ML-r²SCAN gives the (11-1) face of FeSc12Al11N24 (No. 6) a surface energy σ of 1.85 J m-2.

ML-r²SCAN predicts that the (107) face of Pt8Cu4Pb (No. 139) has a surface energy σ of 1.48 J m-2.

ML-r²SCAN predicts that the (111) surface of Rb2ZnSnSe4 (Fddd) has a surface energy σ of 0.17 J m-2.

ML-r²SCAN gives the (110) face of Sr2WO4S (No. 127) a surface energy σ of 0.57 J m-2.

ML-r²SCAN+rVV10 predicts that the (100) face of HgCdS2 (No. 115) has a surface energy σ of 0.44 J m-2.

ML-r²SCAN+rVV10 predicts that the (01-12) face of Y8Ge3PSe3 (No. 166) has a surface energy σ of 0.91 J m-2.

ML-r²SCAN gives the (112) face of MnGaAl14 (No. 123) a surface energy σ of 0.93 J m-2.

ML-r²SCAN+rVV10 predicts that the (411) face of Ta8Ga (No. 139) has a surface energy σ of 2.88 J m-2.

ML-r²SCAN gives the (112) face of ZnSnSb2 (No. 115) a surface energy σ of 0.53 J m-2.

ML-r²SCAN gives the (112) face of SrCdGa3 (No. 119) a surface energy σ of 0.78 J m-2.

ML-r²SCAN gives the (0001) face of Ti3Hf2N2 (No. 166) a surface energy σ of 2.19 J m-2.

ML-r²SCAN predicts that the (211) face of GeW3 (No. 225) has a surface energy σ of 2.50 J m-2.